Machine-learning estimates, not calculations

Compound  Theory  Remark  Work of separation [J/m^2]
IrO2(110) [P4_2/mnm]/InAs(100) [F-43m] stack  ML-estimated r²SCAN+rVV10  this method failed a lab check: work of separation  2.1
Y(0001)/NaF(001)  ML-estimated r²SCAN+rVV10  this method failed a lab check: a work of adhesion's change between two substrates  0.56
Pm-3m TiRu(110) on P6/mmm LaGa2(0001)  ML-estimated r²SCAN+rVV10  -  3.49
MoS2(0001) [R3m]/AlGaAs2(112) [P-4m2] [zincblende (110)] stack  ML-estimated r²SCAN+rVV10  -  0.25
Au(111) [Fm-3m]/BiTi8O7(010) [Cmmm] stack  ML-estimated r²SCAN+rVV10  -  2.21
Mg(0001) [P6_3/mmc]/Cu2HgSiSe4(010) [Pmn2_1] stack  ML-estimated r²SCAN+rVV10  this method failed a lab check: work of separation  0.64
SrHg(100) [Pm-3m]/Hf5Te4(100) [I4/m] stack  ML-estimated r²SCAN+rVV10  -  0.98
TaIr3(110) [Pm-3m]/ScSi(010) [Cmcm] stack  ML-estimated r²SCAN+rVV10  -  5.19
SrAg5(0001) [P6/mmm]/MoS2(0001) [R3m] stack  ML-estimated r²SCAN+rVV10  this method failed a lab check: work of separation  0.91
ScSe(100) [Fm-3m]/NbAu2(11-20) [P6/mmm] stack  ML-estimated r²SCAN+rVV10  -  2.05
BaAg5(0001) [P6/mmm]/SrNb4O6(001) [P4/mmm] stack  ML-estimated r²SCAN+rVV10  -  1.34
YScO3(100) [Pnma]/La2SiO5(100) [P2_1/c] stack  ML-estimated r²SCAN+rVV10  -  1.87